Output of a DFT surrogate for known or invented materials (not simulated directly).

compound & theory & remark & result \\
\hline
monolayer HfSe2 on PtTe & ML-r²SCAN+rVV10 & - & work per unit area to rigidly separate the interface 0.3 J m⁻² \\
Ge/InxAl1−xAs (x = 0.1875) interface, coherently strained to (001)-oriented Si0.125Ge0.875 & ML-HSE06+SOC & this method failed a lab check & ΔEc (In0.1875Al0.8125As relative to Ge) 0.1 eV \\